Learned estimates of DFT results for known or invented materials (not calculations):

With ML-DD-RSH-CAM, we obtain for an O vacancy defect in CaSr$_{2}$O$_{3}$ (P$\bar{3}$m1, No. 164) (remark: further charges may be stable) a trap level E$_{t}$ − E$_{v}$ (+1/0) of 4.97 eV.
Calculations on Cl on the O site in TiSn$_{3}$O$_{8}$ (Immm, No. 71) with ML-r2SCAN with HSE06 band edges (remark: further charges may be stable) yield a trap level E$_{t}$ − E$_{v}$ (+1/0) of 3.16 eV.
Calculations on antisite Te on the F sublattice in Sr$_{2}$TeF$_{2}$ (I4/mmm, No. 139) with ML-HSE06 (remark: further charges may be stable) yield a trap level E$_{t}$ − E$_{v}$ (+1/0) of 0.61 eV.
Calculations on Au on Ca's site in Ca2PtSnO6 (P21/c) with ML-r2SCAN with HSE06 band edges (remark: further charges may be stable) yield a trap level E$_{t}$ − E$_{v}$ (+1/0) of 1.05 eV.
With ML-DD-RSH-CAM, we obtain for Al on the Be site in ZnBeSi$_{2}$N$_{4}$ (I$\bar{4}$, No. 82) (remark: further charges may be stable) a trap level E$_{t}$ − E$_{v}$ (+1/0) of 5.47 eV.
With ML-HSE06, we obtain for the Sc self-interstitial in ScInS$_{2}$ (R$\bar{3}$m, No. 166) (remark: further charges may be stable) a trap level E$_{t}$ − E$_{v}$ (+1/0) of 0.89 eV.
With ML-HSE06, we obtain for La on Ca's site in KCaF3 (Pnma) (remark: further charges may be stable) a trap level E$_{t}$ − E$_{v}$ (+1/0) of 8.36 eV.
Calculations on In on the Zn site in Zn$_{2}$GaPN$_{4}$ (I$\bar{4}$, No. 82) with ML-r2SCAN with HSE06 band edges (remark: further charges may be stable) yield a trap level E$_{t}$ − E$_{v}$ (+1/0) of 3.77 eV.